# Predictions of a model fitted to DFT for real and hypothetical materials

## ScNbO4 [C2/c], interstitial O, in the growth that favours it most
ML-r2SCAN with HSE06 band edges results
remark: further charges may be stable
formation energy E_f of the defect with charge +1 for a Fermi level at the top of the valence band: 1.75 eV

## K14Pb17O24 [P1]
ML-r2SCAN shifted to the HSE06 gap results
direct contribution to the absorption coefficient at 589 nm: 0.0 per μm

## In₂Ir₄Zn₃ [Fmmm]
ML-DFT-r2SCAN results
reflectivity (450 nm): 48.2 %

## GdLu₅Cr₂C₃N₄ [P3m1]
ML-vdW-DF-cx results
DOS(E_F): 0.254 per eV per atom

## BaLiScTe2Se [Cmcm], F on Se's site, in the growth that favours it most
ML-r2SCAN+rVV10 with HSE06 band edges results
remark: further charges may be stable
formation energy E_f of the defect with charge +1 for a Fermi level at the top of the valence band: 0.12 eV

## YSrLi [Cmcm]
ML-DFT-r2SCAN results
reflectivity at the dip: 48.7 %

## MgAs₂ [I4₁22], oxygen incorporated on the arsenic sublattice, defect formation energy minimized over growth conditions
ML-r2SCAN with HSE06 band edges results
remark: further charges may be stable
formation energy E_f of the defect with charge +1 for a Fermi level at the top of the valence band: 3.31 eV

## Cd3Se3I [Pnma]
ML-r2SCAN+rVV10 results
density of states effective mass of holes: 2.52 m_e

## Pd₄Si₃B [Pm]
ML-DFT-r2SCAN results
Young modulus: 176 GPa

## Dy₂Ni₂Ca [P4/mbm]
ML-DFT-r2SCAN results
elastic tensor component C13: 52 GPa

## Y2Pd3Zn5 [P-4m2]
ML-DFT-r2SCAN results
700–1350 nm absorption cross section per volume of a sphere in water in the small-particle limit: 3.32 μm²/μm³

## Lu₇TeI₁₂ [R-3]
ML-r2SCAN+rVV10 results
Young modulus: 34.7 GPa

## La₃PdRu₂ [Cmmm]
ML-DFT-r2SCAN results
N(E_F): 0.415 per eV per atom

## TiFeGa [Pnma]
ML-DFT-r2SCAN results
minimum unscreened ħω_p over polarizations: 2.39 eV

## K₇NaCo₂Ge₄O₁₁ [P2₁/c], at 300 kelvin
ML-r2SCAN+U results
four-phonon scattering as a percentage of all scattering of heat-carrying phonons: 19.5

## Mg₂InSb [P2₁/m]
ML-r2SCAN+rVV10 results
cohesion energy calculated with SO coupling: 2.44 eV atom⁻¹